These calculated values have been blurred a little, so none is exact

When a nearest-neighbor pair of a H atom at an interstitial site and a V_Ga vacancy in monoclinic Ga2O3 is calculated with approximate HSE06 (remark: v_Ga–H_i can rearrange into a lower defect; the host may rearrange around v_Ga(-2); v_Ga can rearrange into a lower defect), the energy released by the reaction v_Ga(-2) + H_i(+1) → v_Ga–H_i(-1) is 2.13 eV.